Source of all values: a machine-learned model estimating the named method's output, not calculations or measurements. Some random noise has been added.

The table lists the ML-estimated hybrid DFT (HSE06) binding energy (positive if they attract) (between neutral defects) for a complex of zinc in an interstitial position and vanadium in an interstitial position in Si-I as about 0.92 eV.
The ML-estimated hybrid DFT (HSE06) prediction for the pairing energy for neutral defects (positive if bound) of Cr on Si's site next to Ti on Si's site in diamond cubic Si (Fd-3m) is 1.0 eV.
Within the ML-estimated hybrid DFT (HSE06) approximation, the trap binding energy (last interstitial only, all species neutral, positive if trapped) for a complex of one vacancy and one Sb on adjoining lattice sites in diamond cubic Si (Fd-3m) after capturing one platinum atom in an interstitial position takes the value 4.22 eV.
Density functional theory with ML-estimated hybrid DFT (HSE06) puts the E_bind (neutral defects, > 0 is attractive) for B at an interstitial site adjacent to a Ca atom occupying a Ge lattice site in zinc-blende Si₀.₅Ge₀.₅ (F4̄3m, ordered alloy phase) at 3.0 eV.
